Learned estimates of DFT results (not simulated directly).

## Ca$_2$SiTe$_4$ [Pnma]
ML-r²SCAN results
estimated band-gap energy: 1.81 eV